ML-r²SCAN gives orthorhombic intermetallic WGa6 (space group Cmcm, #63) a Fermi velocity vF (rms) of 5.69 ×10⁵ m/s.

ML-r²SCAN gives cubic intermetallic Ca2Sr6RhIr (space group Fm-3m, #225) a Fermi velocity vF (rms) of 4.49 ×10⁵ m/s.

ML-r²SCAN predicts that tetragonal ScNi9Sb2 (scandium nickel antimonide) (space group P4/mmm, #123) has a Fermi velocity vF (rms) of 2.50 ×10⁵ m/s.

ML-r²SCAN predicts that monoclinic intermetallic Ag5ZnGa4 (space group C2/m, #12) has a Fermi velocity vF (rms) of 9.7 ×10⁵ m/s.

ML-r²SCAN gives tetragonal intermetallic LaIn6Sn (space group P4/mmm, #123) a Fermi velocity vF (rms) of 8.2 ×10⁵ m/s.

ML-r²SCAN gives LaLi2Co8 (space group R-3m) a Fermi velocity vF (rms) of 2.79 ×10⁵ m/s.

ML-r²SCAN gives Ba7Co4InGe12 (space group P63/mmc) a Fermi velocity vF (rms) of 2.61 ×10⁵ m/s.

ML-r²SCAN predicts that hexagonal intermetallic ScAl2Sn (space group P6_3/mmc, #194) has a Fermi velocity vF (rms) of 7.05 ×10⁵ m/s.

ML-r²SCAN gives BeFe4SbPd3 (space group Cmm2) a Fermi velocity vF (rms) of 3.72 ×10⁵ m/s.

ML-r²SCAN gives hexagonal ScPdAs (scandium palladium arsenide) (space group P6_3/mmc, #194) a Fermi velocity vF (rms) of 3.66 ×10⁵ m/s.

ML-r²SCAN gives rhombohedral Ti24Al18V15Co2Ru3 (space group R3m, #160) a Fermi velocity vF (rms) of 1.44 ×10⁵ m/s.

ML-r²SCAN gives cubic In5Se8 (indium selenide) (space group F-43m, #216) a Fermi velocity vF (rms) of 1.66 ×10⁵ m/s.

ML-r²SCAN gives orthorhombic CaCoPt2Si2 (calcium cobalt platinum silicide) (space group Cmmm, #65) a Fermi velocity vF (rms) of 5.95 ×10⁵ m/s.

ML-r2SCAN+rVV10 gives monoclinic Cr2IrSe5 (chromium iridium selenide) (space group Pm, #6) a Fermi velocity vF (rms) of 2.53 ×10⁵ m/s.

ML-r²SCAN gives trigonal Co2IrSb6 (cobalt iridium antimonide) (space group P-31m, #162) a Fermi velocity vF (rms) of 3.99 ×10⁵ m/s.

ML-r²SCAN gives cubic Sr2Y2AgGe2Au (space group F-43m, #216) a Fermi velocity vF (rms) of 4.75 ×10⁵ m/s.

ML-r²SCAN predicts that Dy2CdGe2 (space group P4/mbm) has a Fermi velocity vF (rms) of 5.21 ×10⁵ m/s.

ML-r²SCAN gives orthorhombic intermetallic Ca3Ir (space group Cmcm, #63) a Fermi velocity vF (rms) of 4.64 ×10⁵ m/s.

ML-r²SCAN gives orthorhombic intermetallic Nb4Ni18Sn4Pt3 (space group Pca2_1, #29) a Fermi velocity vF (rms) of 2.09 ×10⁵ m/s.

ML-r²SCAN gives YMn2Sb2 (space group I4/mmm) a Fermi velocity vF (rms) of 3.12 ×10⁵ m/s.

ML-r²SCAN predicts that HfTi2Sn2 (space group P4/mbm) has a Fermi velocity vF (rms) of 2.54 ×10⁵ m/s.

ML-r²SCAN predicts that LaMgPd (space group I4/mmm) has a Fermi velocity vF (rms) of 4.09 ×10⁵ m/s.

ML-r²SCAN gives monoclinic intermetallic Ag6NiBi (space group C2/m, #12) a Fermi velocity vF (rms) of 6.90 ×10⁵ m/s.

ML-r²SCAN gives hexagonal intermetallic Y2Ag3PtAl4 (space group P-6m2, #187) a Fermi velocity vF (rms) of 5.86 ×10⁵ m/s.